| formula | symmetry | system | method | remark | acceptor level (0/-1) above E_v [eV] |
|---|---|---|---|---|---|
| CaGaO(BO3) | Ccc2 | Pt on B's site | ML-hybrid DFT (HSE06) | further charges may be stable | 3.72 |
| Sc3ZnAlO7 | P63 | Sc_Zn center | ML-r2SCAN with HSE06 band edges | further charges may be stable | 4.82 |
| CdAl4As4S | I-4 | Sn_As center | ML-DD-RSH-CAM | further charges may be stable | 1.15 |
| WSe2 | P63/mmc | Nb_W center | ML-hybrid DFT (HSE06) | further charges may be stable | 0.13 |
| Ac2TeSF2 | P21/m | O_F center | ML-r2SCAN with HSE06 band edges | further charges may be stable | 0.14 |
| Na2SiO3 | Cmc21 | Vac_Na center | ML-r2SCAN with HSE06 band edges | further charges may be stable | 1.77 |
| CdGa4As4S | R3m | Mg_Ga center | ML-hybrid DFT (HSE06) | further charges may be stable | 0.03 |
| AgGaSiS4 | I-4 | Al on Si's site | ML-r2SCAN with HSE06 band edges | further charges may be stable | 0.63 |